Surrogate-model predictions

ML-r2SCAN+rVV10 run on Y(0001) bonded to Ni2B(101) (remark: this method has passed no lab check, and failed one on pairs that react) finished: ideal work of separation (W_sep) = 4.21 J/m^2
ML-r2SCAN+rVV10 run on RuGa2(001)/V2O5(001) finished: separation work = 1.1 J/m^2
ML-r2SCAN+rVV10 run on Dy(10-11)/La2BiO2(103) finished: separation work = 1.75 J/m^2
ML-r2SCAN+rVV10 run on AuSn4(010)/CrSi2(10-10) (remark: this method failed a lab check: work of separation) finished: separation work = 2.16 J/m^2
ML-r2SCAN+rVV10 run on Ir3Si(110)/Co2MnGa(110) finished: separation work = 4.88 J/m^2
ML-r2SCAN+rVV10 run on rock-salt NbN(100)/cubic ZnS(111)A (remark: this method failed a lab check: work of separation) finished: separation work = 0.94 J/m^2
ML-r2SCAN+rVV10 run on CaAgP(10-10)/cubic HfO2(111) finished: separation work = 1.04 J/m^2
ML-r2SCAN+rVV10 run on Ru(10-11)/Ti2O3(11-20) finished: separation work = 3.08 J/m^2
ML-r2SCAN+rVV10 run on MgCl2(0001)/SrO(100) finished: separation work = 0.25 J/m^2
ML-r2SCAN+rVV10 run on Fm-3m TiN(100) on P63/mmc Hf2S(0001) finished: separation work = 2.97 J/m^2
ML-r2SCAN+rVV10 run on Ru5Si3(100)/BaAgSb(10-12) (remark: this method failed a lab check: work of separation) finished: separation work = 2.15 J/m^2
ML-r2SCAN+rVV10 run on KSmS2(10-14)/InGaP2(112) [zincblende (110)] finished: separation work = 0.57 J/m^2